Properties predicted by machine learning for real and hypothetical materials (not calculations):

hexagonal CuScO2(11-22) on tetragonal TmOI(001), fit 2 | ML-r2SCAN+rVV10 with HSE06 band edges (remark: 4f levels left out) | barrier height for holes going from the film to the substrate 1.85 eV
I-42m Cu2ZnGeSe4(101) on P63/mmc MoS2(0001) | ML-r2SCAN+rVV10 with HSE06 band edges | barrier height for holes going from the film to the substrate 0.20 eV
tetragonal Li2CN2(101) on cubic ScNiSb(100) | ML-r2SCAN+rVV10 with HSE06 band edges | barrier height for holes going from the film to the substrate -3.01 eV
orthorhombic Ba3P4(010) on orthorhombic La3TaO7(110) | ML-r2SCAN+rVV10 with HSE06 band edges | barrier height for holes going from the film to the substrate 2.69 eV
tetragonal Sr2TiO4(001) on orthorhombic Bi2TeO6(010), fit 2 | ML-r2SCAN+rVV10 with HSE06 band edges | barrier height for holes going from the film to the substrate -0.05 eV
Fm-3m HfO2(111) on Fdd2 Ag2O3(110) | ML-r2SCAN+rVV10 with HSE06 band edges | barrier height for holes going from the film to the substrate -0.01 eV
cubic Ca3SnO(100) on cubic TlCl(110), fit 3 | ML-r2SCAN+rVV10 with HSE06 band edges | barrier height for holes going from the film to the substrate 3.21 eV
orthorhombic ScAlO3(100) on trigonal Se(10-10), fit 2 | ML-r2SCAN+rVV10 with HSE06 band edges | barrier height for holes going from the film to the substrate -2.25 eV
cubic BeS(110) on orthorhombic GaO2H(100) | ML-r2SCAN+rVV10 with HSE06 band edges | barrier height for holes going from the film to the substrate 2.57 eV
P-3m1 MgCl2(0001) on F-43m InSb(111)A, fit 2 | ML-r2SCAN+rVV10 with HSE06 band edges | barrier height for holes going from the film to the substrate -4.87 eV
F-43m CdS(110) on C2/m Ca3Nb2O8(11-2) | ML-r2SCAN+rVV10 with HSE06 band edges | barrier height for holes going from the film to the substrate 1.61 eV
monoclinic Y2SiO5(11-1) on trigonal Hf2N2S(0001) | ML-r2SCAN+rVV10 with HSE06 band edges | barrier height for holes going from the film to the substrate -2.66 eV
P3121 BiPO4(10-10) on P4/nmm LaCuOSe(100) | ML-r2SCAN+rVV10 with HSE06 band edges | barrier height for holes going from the film to the substrate -3.23 eV
tetragonal Rb2HgO2(001) on tetragonal AlGaAs2(001) [zincblende (100)] | ML-r2SCAN+rVV10 with HSE06 band edges | barrier height for holes going from the film to the substrate -2.10 eV
orthorhombic BaZnOS(010) on orthorhombic GeS(001) | ML-r2SCAN+rVV10 with HSE06 band edges | barrier height for holes going from the film to the substrate -1.38 eV
cubic Si(110) on orthorhombic Sr3SiO(010), fit 3 | ML-r2SCAN+rVV10 with HSE06 band edges | barrier height for holes going from the film to the substrate -0.55 eV
Cmcm BaPdS2(010) on Fm-3m Tl2PtCl6(111) | ML-r2SCAN+rVV10 with HSE06 band edges | barrier height for holes going from the film to the substrate 1.65 eV
cubic YPtSb(110) on trigonal MgBr2(0001) | ML-r2SCAN+rVV10 with HSE06 band edges | barrier height for holes going from the film to the substrate 4.88 eV
tetragonal Ca4Sb2O(001) on cubic CdTe(110) | ML-r2SCAN+rVV10 with HSE06 band edges | barrier height for holes going from the film to the substrate 0.65 eV
Pnma NdRhO3(100) on P42/mnm MnF2(100) | ML-r2SCAN+rVV10 with HSE06 band edges (remark: 4f levels left out) | barrier height for holes going from the film to the substrate 0.89 eV
cubic BaS(100) on orthorhombic SiS2(110) | ML-r2SCAN+rVV10 with HSE06 band edges | barrier height for holes going from the film to the substrate 2.02 eV
cubic CdF2(110) on HfO2(100) (Pca21) | ML-r2SCAN+rVV10 with HSE06 band edges | barrier height for holes going from the film to the substrate -1.91 eV
cubic RbI(110) on orthorhombic Cu2CdGeS4(110) | ML-r2SCAN+rVV10 with HSE06 band edges | barrier height for holes going from the film to the substrate -1.21 eV
tetragonal BaSrTi2O6(110) [perovskite (100)] on AgTaO3(110) (Pm-3m) | ML-r2SCAN+rVV10 with HSE06 band edges | barrier height for holes going from the film to the substrate -0.05 eV